- AgAl14Si (Cmce, orthorhombic): ML-r²SCAN minimum unscreened ħω_p over polarizations 7.20 eV